Approximate values: calculated results with some random noise added.

In this work, the hole barrier from the first layer into the second for an AlAsP (P fraction 0.125)/AlGaAs (Al fraction 0.0625) heterostructure, coherently strained to (001)-oriented GaAs at the approximate HSE06 with spin–orbit coupling level is about -0.6 eV.
The approximate HSE06 with spin–orbit coupling result for the hole barrier from the first layer into the second of In0.5Ga0.5P/Si0.125Ge0.875 on GaAs(110) is about -0.75 eV.
The approximate HSE06 with spin–orbit coupling value of the hole barrier from the first layer into the second for AlAs0.875P0.125/Al0.6875Ga0.3125As on GaAs(001) is about -0.3 eV.
For the hole barrier from the first layer into the second of an InGaAs (In fraction 0.4375)/InGaP (In fraction 0.75) heterostructure, coherently strained to (001)-oriented InP, approximate HSE06 with spin–orbit coupling yields 0.38 eV.
If you need the hole barrier from the first layer into the second for Cd0.5Mg0.5Te/CdS0.1875Se0.3125Te0.5 on CdSe0.4375Te0.5625(001), approximate HSE06 with spin–orbit coupling gives 0.08 eV.
For a Hg₀.₀₆₂₅Zn₀.₀₆₂₅Mg₀.₈₇₅S/Zn₀.₉₃₇₅Cd₀.₀₆₂₅S₀.₆₈₇₅Te₀.₃₁₂₅ heterostructure, coherently strained to (001)-oriented GaAs, the hole barrier from the first layer into the second at the approximate HSE06 with spin–orbit coupling level of theory is -1.49 eV.
